Estimates, from a fitted model

# ML-estimated refractive index n; ML-estimated melting point [K]
Ca₀.₃₈Sr₀.₃₀₆₉Be₀.₀₀₃₁Ba₀.₃₁F₂ = 1.5 1424
Ba4P2O = 2.8 1491
Rb₃Al₃Ga₄Si₆O₂₄ = 1.6 1650
Cs2Mg2(SO4)3 (P213) = 1.5 1048
Ni₃B₂O₅.₈₂S₀.₁₈ = 1.9 1692
CsHo(CO3)2 = 1.6 1277
Sb₀.₉Bi₀.₁SeI (Pnma, orthorhombic) = 3.6 717
Na2Mg2Cr3O12 = 1.9 1077
Nd₂Tl₃Te₃AsSe₄ = 3.8 1001
KVB₂S₆ = 2.3 982
In₀.₄Fe₀.₆N = 3.6 1552
SrNd2O4 = 2.0 2311
Tb₂Co₂In₂TeO₈ = 2.2 1818
TlBrO₄ (Pnma, orthorhombic) = 1.8 590
BaTi(GeO₃)₃ = 1.8 1618
Mn2CCl4H8O5 = 1.6 557
CuNiO2 = 2.5 1690
F2 (P63/mmc) = 1.4 76.5
Ir₀.₃₄Cd₀.₆₆O₂ = 2.6 1218
EuH₂CBrO₃ = 1.8 814
dithallium trisulfide (Tl₂S₃) = 2.9 663